Estimated by a model fitted to DFT

| compound | functional | remark | work of interfacial separation [J/m2] |
|---|---|---|---|
| MgB₂ (10-11) [P6/mmm]/FeAl₃Si₂ (001) [Pbcn] interface | estimated r2SCAN+rVV10 | - | 2.18 |
| Nb₃B₂ (100) [P4/mbm]/LiTl (100) [Pm-3m] interface | estimated r2SCAN+rVV10 | - | 2.1 |
| P6422 TaSi2(10-10) on I41/amd TbAsO4(100) | estimated r2SCAN+rVV10 | this method failed a lab check: work of separation | 1.55 |
| Pm (0001) [P6₃/mmc]/WB (112) [I4₁/amd] interface | estimated r2SCAN+rVV10 | - | 3.49 |
| Ar (110) [Fm-3m]/TlInS₂ (10-12) [P6₃/mmc] interface | estimated r2SCAN+rVV10 | - | 0.15 |
| ScPt₃ (100) [Pm-3m]/Ag (111) [Fm-3m] interface | estimated r2SCAN+rVV10 | - | 2.86 |
| In (001) [I4/mmm]/TiAl (110) [P4/mmm] interface | estimated r2SCAN+rVV10 | - | 2 |
| TaN (100) [Fm-3m]/SrAg₅ (10-10) [P6/mmm] interface | estimated r2SCAN+rVV10 | - | 1.48 |
| Mo₃B₂ (201) [P4/mbm]/Li (110) [Im-3m] interface | estimated r2SCAN+rVV10 | - | 2.38 |
| P4/mmm MnPt(001) on P-6m2 TaN(10-10) | estimated r2SCAN+rVV10 | - | 3.54 |
| MoO₂ (101) [P4₂/mnm]/Nb₃B₄ (001) [Immm] interface | estimated r2SCAN+rVV10 | - | 3.54 |
| Nb₃Pt (110) [Pm-3n]/ZnTe (110) [F-43m] interface | estimated r2SCAN+rVV10 | this method failed a lab check: work of separation | 2.18 |
| P-62m TaN(11-20) on Pm-3m SrHg(110) | estimated r2SCAN+rVV10 | - | 1.75 |
| TiH₂ (112) [I4/mmm]/WSi₂ (101) [I4/mmm] interface | estimated r2SCAN+rVV10 | - | 2.5 |
| Ti₃AlN (100) [Pm-3m]/Pt (110) [Fm-3m] interface | estimated r2SCAN+rVV10 | - | 5.24 |
| ZnO (10-10) [P6₃mc]/4H SiC (0001)B interface | estimated r2SCAN+rVV10 | - | 3.3 |
| SbI₃ (0001) [R-3]/Mg₂Si (111) [Fm-3m] interface | estimated r2SCAN+rVV10 | - | 0.56 |
| Fd-3m C(100) on Cmcm Sr3Sn2O7(100) | estimated r2SCAN+rVV10 | - | 1.58 |
| HgPo (100) [Fm-3m]/Lu₂O₃ (100) [Ia-3] interface | estimated r2SCAN+rVV10 | this method failed a lab check: work of separation | 0.92 |
| WSi₂ (101) [I4/mmm]/MgB₄ (001) [Pnma] interface | estimated r2SCAN+rVV10 | this method failed a lab check: work of separation | 3.01 |
| TiAl (001) [P4/mmm]/NdCd (111) [Pm-3m] interface | estimated r2SCAN+rVV10 | - | 2.82 |
| Pm-3m Ni3Si(111) on Fm-3m Cu(100) | estimated r2SCAN+rVV10 | - | 3.64 |
| YPtSb (110) [F-43m]/Tl₂PtCl₆ (100) [Fm-3m] interface | estimated r2SCAN+rVV10 | - | 1.03 |
| MgTiO₃ (0001) [R-3]/CaCd₂As₂ (0001) [P-3m1] interface | estimated r2SCAN+rVV10 | - | 0.81 |
| Bi₂Al₄O₉ (010) [Pbam]/ZnF₂ (100) [P4₂/mnm] interface | estimated r2SCAN+rVV10 | - | 0.51 |
| Cu₂SnTe₃ (010) [Imm2]/Au (110) [Fm-3m] interface | estimated r2SCAN+rVV10 | - | 1.08 |
| Mo₂B (001) [I4/mcm]/ZrS (001) [P4/nmm] interface | estimated r2SCAN+rVV10 | - | 3.02 |
| P213 PdGa(100) on P42/mmc PtS(101) | estimated r2SCAN+rVV10 | this method failed a lab check: work of separation | 1.77 |
| V₃B₂ (100) [P4/mbm]/Pb₂ZrTiO₆ (110) [I4mm] [perovskite (100)] interface | estimated r2SCAN+rVV10 | this method failed a lab check: work of separation | 3.11 |
| SrPd₅ (0001) [P6/mmm]/NbN (10-10) [P-6m2] interface | estimated r2SCAN+rVV10 | - | 2.33 |
| CsPbBr₃ (010) [Pnma]/Sr₃As₄ (010) [Fdd2] interface | estimated r2SCAN+rVV10 | - | 0.91 |
| VIr₃ (111) [Pm-3m]/PtSn₂ (111) [Fm-3m] interface | estimated r2SCAN+rVV10 | - | 2.46 |